Task: estimate the ML-r2SCAN+rVV10 result for BaO-GeO2-La2O3 glass (molar ratio 48.4:41.8:9.9) (remark: a learned potential made the glass).
Answer: density 5.26 g/cm³

Task: estimate the ML-r2SCAN+rVV10 result for amorphous Ag51Ga28Sn21 oxide (remark: a learned potential made the glass).
Answer: density 6.66 g/cm³

Task: estimate the ML-r2SCAN+rVV10 result for amorphous C72Ca20Si8 oxide (remark: a learned potential made the glass).
Answer: density 2.86 g/cm³

Q: What does ML-r2SCAN+rVV10 give for Mg0.61Zn0.36Al0.03O0.71N0.2 glass (remark: a learned potential made the glass)?
A: The density is 3.80 g/cm³.

Q: What does ML-r2SCAN+rVV10 give for Al2O3-SiO2-CaO glass (molar ratio 27.4:47.1:25.5) (remark: a learned potential made the glass)?
A: The density is 2.73 g/cm³.

Q: What does ML-r2SCAN+rVV10 give for amorphous Hf87Si13 oxynitride with 37% N (remark: a learned potential made the glass)?
A: The density is 9.15 g/cm³.

Task: estimate the ML-r2SCAN+rVV10 result for Te48As35Hf17 glass (remark: a learned potential made the glass).
Answer: density 6.17 g/cm³

Task: estimate the ML-r2SCAN+rVV10 result for SiO2-Al2O3-Y2O3 glass (molar ratio 77.3:15.3:7.4) (remark: a learned potential made the glass).
Answer: density 2.78 g/cm³

Q: What does ML-r2SCAN+rVV10 give for ZrO2-SiO2-Al2O3 glass (molar ratio 48.3:36.8:14.9) (remark: a learned potential made the glass)?
A: The density is 3.86 g/cm³.

Q: What does ML-r2SCAN+rVV10 give for Al2O3-SnO2-In2O3-Ga2O3 glass (molar ratio 35.1:47.3:11.5:6.1) (remark: a learned potential made the glass)?
A: The density is 5.21 g/cm³.

Task: estimate the ML-r2SCAN+rVV10 result for amorphous Ni47Lu36Hf17 oxide (remark: a learned potential made the glass).
Answer: density 8.36 g/cm³

Task: estimate the ML-r2SCAN+rVV10 result for amorphous Si53La29Ta18 oxide (remark: a learned potential made the glass).
Answer: density 4.70 g/cm³

Q: What does ML-r2SCAN+rVV10 give for Se43Sb42Ga15 glass (remark: a learned potential made the glass)?
A: The density is 5.38 g/cm³.

Task: estimate the ML-r2SCAN+rVV10 result for amorphous Y59In24Ni17 oxide (remark: a learned potential made the glass).
Answer: density 5.64 g/cm³

Q: What does ML-r2SCAN+rVV10 give for amorphous Si61B34Al5 oxynitride with 6% N (remark: a learned potential made the glass)?
A: The density is 2.13 g/cm³.

Q: What does ML-r2SCAN+rVV10 give for Al2O3-Ta2O5-ZrO2-SiO2 glass (molar ratio 32.3:29:32.3:6.5) (remark: a learned potential made the glass)?
A: The density is 5.68 g/cm³.

Q: What does ML-r2SCAN+rVV10 give for In2O3-ZnO-Ga2O3-Al2O3 glass (molar ratio 29.7:55.1:10.1:5.1) (remark: a learned potential made the glass)?
A: The density is 5.98 g/cm³.

Q: What does ML-r2SCAN give for glassy Ti62Zr24Cu14 (remark: a learned potential made the glass)?
A: The density is 5.61 g/cm³.

Q: What does ML-r2SCAN+rVV10 give for SiO2-SnO2 glass (molar ratio 66:34) (remark: a learned potential made the glass)?
A: The density is 3.49 g/cm³.

Task: estimate the ML-r2SCAN+rVV10 result for Ag34Te32Zr27Ge7 glass (remark: a learned potential made the glass).
Answer: density 7.33 g/cm³

Q: What does ML-r2SCAN+rVV10 give for amorphous Hf31Y31La25Ti13 oxide (remark: a learned potential made the glass)?
A: The density is 6.65 g/cm³.

Task: estimate the ML-r2SCAN+rVV10 result for In2O3-SnO2-Ga2O3 glass (24.6 mol% SnO2 and 7.9 mol% Ga2O3, balance In2O3) (remark: a learned potential made the glass).
Answer: density 6.73 g/cm³

Task: estimate the ML-r2SCAN+rVV10 result for PbO-Nb2O5-Bi2O3 glass (molar ratio 63:20.5:16.4) (remark: a learned potential made the glass).
Answer: density 7.27 g/cm³

Q: What does ML-r2SCAN+rVV10 give for Hf0.55Nb0.45O1.67N0.37 glass (remark: a learned potential made the glass)?
A: The density is 7.44 g/cm³.